# Estimates from a network trained on simulations (not first-principles results)

Calculations on Ca0.5Ba0.5GeO3/Pb0.5Ca0.5SnO3 on Ba0.5Pb0.5SnO3(001) with an ML model of a dielectric-dependent hybrid + SOC (remark: this method failed a lab check) yield a valence band offset (first layer relative to the second layer) of -0.4 eV. With ML-r2SCAN+rVV10, we obtain for Bi and Sr on each other's sites in SrBiS2Cl [P4/nmm] (charge: 0) an energy cost of swapping two nearby atoms of 0.9 eV. With ML-DFT-HSE06, we obtain for Zr on Sc's site in ScBO3 [R-3c] (remark: further charges may be stable) a charge-state transition level (+/0) referenced to the VBM of 5.5 eV. Calculations on Mn2AsS [C2/m, no. 12] with ML-DFT-r2SCAN yield an intraband plasma frequency of 2.6 eV. Calculations on Hf5Al3N(10-10) (P63/mcm) on top of CuAlSe2(103) (I-42d) with ML-r2SCAN+rVV10 with HSE06 band edges (remark: this method failed a lab check) yield an n-SBH of 1.0 eV. Calculations on KLiTcF6 [P-31c, no. 163] with ML-DFT-r2SCAN yield a clamped-ion permittivity ε∞ computed with the r2SCAN functional of 2.1. Calculations on a-Si23.9Al8.5Ca6.2O51N10.4 with ML-r2SCAN+rVV10 (remark: a learned potential made the glass) yield an energy of formation from the elements of -2.7 eV per atom. With ML-r2SCAN+rVV10, we obtain for Cu(111) in contact with TiAl-terminated Ti3AlN(001) (remark: this method failed a lab check) a W_sep of 3.2 J/m2. With ML-r2SCAN+rVV10, we obtain for amorphous Si62Nb27Al11 oxide (remark: a learned potential made the glass) a density ρ of 2.8 g/cm³. With ML-r2SCAN+rVV10, we obtain for Cr(110) in contact with Li2O(110) (remark: this method failed a lab check) a W_sep of 1.7 J/m2. Calculations on amorphous Ta35H37Zn28 at 1.795 g/cm³ with ML-r2SCAN+rVV10 (remark: a learned potential made the glass) yield an energy of formation from the elements of 0.0 eV per atom. Calculations on a dilute S solute in Sr [Fm-3m] with ML-DFT-r2SCAN yield a ΔH_sol (elemental solute reference) of -2.8 eV. Calculations on GaP0.9375As0.0625/GaSb0.3125As0.6875 on GaP0.875Sb0.125(001) with ML-HSE06 + SOC (remark: this method failed a lab check) yield a conduction band offset (second layer relative to the first layer) of -0.1 eV. Calculations on a dilute solid solution of yttrium in body-centered tetragonal In with ML-DFT-r2SCAN yield a ΔH_sol (elemental solute reference) of -1.5 eV. Calculations on indium in nickel at 700 K with ML-DFT-r2SCAN yield a grain boundary segregation free energy of -0.7 eV. With ML-DFT-r2SCAN, we obtain for Ag4VO4 [I-4, no. 82] an incompressibility of 73 GPa.